Ra3Bi2Si3O12 (Ia-3d)
functional: ML-HSE06
predicted band gap: 4.07 eV

SrNi9O10 (P-1)
functional: ML-GW (G0W0@r2SCAN)
predicted band gap: 2.90 eV

Ni8Bi8SI (Imm2)
functional: ML-HSE06
predicted band gap: 0.00 eV

Hg2Zn5FeSnS9 (Cm)
functional: ML-HSE06
predicted band gap: 1.33 eV

TcAs2 (Im-3m)
functional: ML-HSE06
predicted band gap: 0.00 eV

Mg2TiMnCl2O5 (I4/mmm)
functional: ML-HSE06
predicted band gap: 2.63 eV

RbVF4·2H2O (C2/c)
functional: ML-HSE06
predicted band gap: 3.80 eV

Bi3O2S2F (I4mm)
functional: ML-HSE06
predicted band gap: 1.34 eV

C10H6Cl3NO2S (P-1)
functional: ML-HSE06
predicted band gap: 4.09 eV

Ca2Sn3O8 (P3m1)
functional: ML-HSE06
predicted band gap: 3.91 eV

Zn(N3)2 (P2_1/c)
functional: ML-HSE06+D3
predicted band gap: 5.12 eV

YTh2N (P6_3/mmc)
functional: ML-HSE06
predicted band gap: 0.00 eV

C8H20N2O2Sn (Aea2)
functional: ML-HSE06
predicted band gap: 4.88 eV

Li3In2As3Se6 (P2_1/c)
functional: ML-HSE06
predicted band gap: 1.69 eV

BaSrCaH4Cl2 (I4mm)
functional: ML-HSE06
predicted band gap: 3.22 eV

ordered Ba2.5Ca2.5Se2S2O (Cm)
functional: ML-HSE06+D3
predicted band gap: 3.16 eV

C18H14Cl2OPt (P1)
functional: ML-HSE06
predicted band gap: 3.24 eV

BaCaBeAl2N4 (Cc)
functional: ML-DD-r2SCANH with spin-orbit coupling
predicted band gap: 4.02 eV

Ca2HgSn3Te6 (P-3m1)
functional: ML-HSE06+D3
predicted band gap: 0.09 eV

LaNiGa3 (I4mm)
functional: ML-HSE06
predicted band gap: 0.00 eV

Cs3K4Si2Sn3 (C2/c)
functional: ML-HSE06
predicted band gap: 0.53 eV

Bi(IO3)3 (R-3)
functional: ML-HSE06
predicted band gap: 4.37 eV

P8H5LiO4 (Fmm2)
functional: ML-HSE06
predicted band gap: 3.69 eV

ordered Na0.5Li0.5CuO2 (P2/m)
functional: ML-HSE06
predicted band gap: 2.03 eV